Estimates, from a fitted model

For each compound: ML-estimated band gap [eV]; ML-estimated formation enthalpy [eV/atom]; ML-estimated characteristic Debye temperature [K]; ML-estimated highest phonon frequency [cm⁻¹]
Cd3Sb0.05As0.95S4Cl | 2.58, -0.64, 210, 391
In0.0258Ga0.4042Cu0.465Ge0.565S2 | 2.45, -0.61, 310, 399
RbInTe2 | 1.88, -0.81, 140, 179
KPbN | 0.90, -0.06, 200, 497
Bi1.2Sb0.8Te3 (No. 166) | 0.15, -0.14, 160, 148
Br4RbRe | 2.19, -1.04, 100, 270
Li2Zn2P3NO9 | 5.76, -2.29, 490, 1243
AgMg2GaS4 | 3.23, -1.16, 300, 382
GdFeS3 | 0.82, -1.45, 300, 366
B6Sb | 2.88, -0.11, 840, 1037
BaC2O4 | 4.37, -2.07, 270, 1767
LiFe0.98Mn0.02O2 | 2.00, -1.96, 590, 639
Ag3AsSe4 | 0.93, -0.11, 160, 268
Ca3.4La0.6Bi3 | 0.27, -1.02, 190, 194
Ag2HfO3 | 2.55, -1.92, 250, 661
La2SrTiS6 | 1.07, -2.15, 300, 388